Compound; Theory; Remark; Conduction-band offset (β-Al₀.₇₅Ga₁.₂₅O₃ minus β-Al₀.₇₅In₀.₂₅GaO₃) [eV]
β-Al0.75In0.25GaO3/β-Al0.75Ga1.25O3 on β-Al1.25Ga0.75O3(010); an ML model of a dielectric-dependent hybrid with spin–orbit coupling; this method failed a lab check; 0.35